Estimates, from a fitted model

For each compound: ML-estimated volume per atom [Å³]; ML-estimated Debye temperature [K]; ML-estimated highest zone-center phonon frequency [cm⁻¹]; ML-estimated shear modulus G [GPa]; ML-estimated T_m [K]
AlIY (#164) is 29 210 363 20.7 1400
K2P4Pd3O14 is 14.5 310 1155 20.4 1100
Dy6FeBi2 is 27 190 162 30.3 1600
ScGe2Ru2 is 15.9 340 334 69 1900
Ca2InOsC6 is 14.7 350 1629 48.8 1700
Zn2SO3Br2 is 21 210 1081 12.4 790
Y6SiRu23 is 16.1 310 321 69 2000
B3H5BrN10 is 11.3 300 3296 8.3 490
SmHSe2O8 is 12.9 330 1490 27.4 930
CsBr3W3O4 is 22 170 803 21.1 1300
P212121 K2SbSeO4F3 is 16.4 250 882 14.7 850
YRuSb is 21 290 228 54 1900
Cs4Hf2TlBr13 is 36 120 215 7.7 1000
BaGeLi5.64Cu0.36S6 is 19.1 350 507 23.9 1300
Na6Ti2Se6O (#14) is 25 200 520 10.7 930
FeBiH9C3Cl3 is 13.3 220 2860 7.5 460
iron monoantimonide (#194) is 17.7 320 255 57 1300
RbCdC3S3 is 22 190 1471 10.2 810
NaAs2H12C3NO8 is 10.0 300 2934 9.1 450
Fe2Al is 12.3 490 343 76 1600
LiGa2NiP3H4O14 is 9.8 550 2431 43.6 1100
Si7Pd3 is 15.9 370 400 46.6 1200
YbP2H4Se7N is 21 180 1767 10.6 730
HgAg2SnS4 is 24 180 351 14.6 1100